Estimated by a model fitted to DFT

ML-predicted r2SCAN+rVV10 run on Ag2F(01-11) deposited on YPd3(100) finished: work of interfacial separation = 2.64 J/m^2
ML-predicted r2SCAN+rVV10 run on Ti3AlC2(0001) deposited on YGe(001) finished: work of interfacial separation = 2.62 J/m^2
ML-predicted r2SCAN+rVV10 run on BaMg2Bi2(0001) deposited on Sb2Te3(0001) finished: work of interfacial separation = 0.38 J/m^2
ML-predicted r2SCAN+rVV10 run on CuZn(110) on top of HfSi2(111) (remark: this method has passed no lab check, and failed one on pairs that react) finished: work of separation (WoS) = 2.57 J/m^2
ML-predicted r2SCAN+rVV10 run on RuIn3(101) deposited on InGaP2(100) [zincblende (110)] finished: work of interfacial separation = 1.52 J/m^2
ML-predicted r2SCAN+rVV10 run on Li2ZrF6(10-11) deposited on MgTi2O5(001) finished: work of interfacial separation = 0.75 J/m^2
ML-predicted r2SCAN+rVV10 run on CdAs2(110) deposited on CuAlTe2(110) finished: work of interfacial separation = 0.62 J/m^2
ML-predicted r2SCAN+rVV10 run on BaZrN2(001) deposited on LiAlSi(100) finished: work of interfacial separation = 2.09 J/m^2
ML-predicted r2SCAN+rVV10 run on CoSn(10-10) deposited on Ti3SiC2(0001) finished: work of interfacial separation = 4.28 J/m^2
ML-predicted r2SCAN+rVV10 run on Re(0001) on YAlO3(001) (orthorhombic perovskite structure) (remark: this method failed a lab check: a work of adhesion's change between two substrates) finished: work of separation (WoS) = 1.74 J/m^2
ML-predicted r2SCAN+rVV10 run on Cu(100) deposited on NdCuS2(001) (remark: this method failed a lab check: work of separation) finished: work of interfacial separation = 1.3 J/m^2
ML-predicted r2SCAN+rVV10 run on P-3m1 CaZn2P2(0001) on P-3m1 Pr2O3(0001) finished: work of interfacial separation = 1.58 J/m^2
ML-predicted r2SCAN+rVV10 run on YGe(001) deposited on Pd2B(101) finished: work of interfacial separation = 2.54 J/m^2
ML-predicted r2SCAN+rVV10 run on Im-3m Li(110) on P42/mnm MgF2(100) (remark: this method failed a lab check: work of separation) finished: work of interfacial separation = 0.64 J/m^2
ML-predicted r2SCAN+rVV10 run on CoGe2(201) deposited on hexagonal NbN(10-10) finished: work of interfacial separation = 1.49 J/m^2
ML-predicted r2SCAN+rVV10 run on Ag(111) deposited on In(001) finished: work of interfacial separation = 1.56 J/m^2
ML-predicted r2SCAN+rVV10 run on Ta2B(101) deposited on FePd(101) finished: work of interfacial separation = 4.14 J/m^2
ML-predicted r2SCAN+rVV10 run on P21/m MoTe2(001) on Pm-3m LuPd(100) finished: work of interfacial separation = 1.94 J/m^2
ML-predicted r2SCAN+rVV10 run on HfIr3(111) deposited on CdAs2(100) (remark: this method failed a lab check: work of separation) finished: work of interfacial separation = 2.26 J/m^2
ML-predicted r2SCAN+rVV10 run on Y5Si3(10-10) deposited on GaSb(110) (remark: this method failed a lab check: work of separation) finished: work of interfacial separation = 2 J/m^2
ML-predicted r2SCAN+rVV10 run on P63/mmc Ti3SiC2(0001) on P63/mmc InSe(0001) (remark: this method failed a lab check: work of separation) finished: work of interfacial separation = 2.44 J/m^2
ML-predicted r2SCAN+rVV10 run on Cmc21 SrBi2Ta2O9(100) on Fd-3m MgAl2O4(110) finished: work of interfacial separation = 2.11 J/m^2
ML-predicted r2SCAN+rVV10 run on P6/mmm HfB2(11-20) on Cmc21 Si2N2O(110) (remark: this method failed a lab check: work of separation) finished: work of interfacial separation = 2.65 J/m^2
ML-predicted r2SCAN+rVV10 run on Zr3O(11-23) deposited on tetragonal YSi2(103) finished: work of interfacial separation = 3.06 J/m^2
ML-predicted r2SCAN+rVV10 run on I41/amd YSi2(101) on P-3m1 Ti2O(0001) finished: work of interfacial separation = 3.75 J/m^2
ML-predicted r2SCAN+rVV10 run on Ni3C(01-12) deposited on TeO3(10-11) (remark: this method failed a lab check: work of separation) finished: work of interfacial separation = 3.78 J/m^2
ML-predicted r2SCAN+rVV10 run on Ni(111) on top of LiGaO2(100) (remark: this method failed a lab check: a work of adhesion's change between two substrates) finished: work of separation (WoS) = 1.97 J/m^2
ML-predicted r2SCAN+rVV10 run on Dy(0001) deposited on Li2O(111) (remark: this method failed a lab check: work of separation) finished: work of interfacial separation = 0.69 J/m^2
ML-predicted r2SCAN+rVV10 run on WC(10-10) deposited on BP(100) (remark: this method failed a lab check: work of separation) finished: work of interfacial separation = 3.63 J/m^2
ML-predicted r2SCAN+rVV10 run on CeO2(111) deposited on tetragonal PbTiO3(100) finished: work of interfacial separation = 1.32 J/m^2
ML-predicted r2SCAN+rVV10 run on B6As(01-12) deposited on hexagonal GaN(10-10) finished: work of interfacial separation = 2.94 J/m^2
ML-predicted r2SCAN+rVV10 run on Fm-3m PaAs(100) on I4/mcm Fe2B(101) finished: work of interfacial separation = 3.42 J/m^2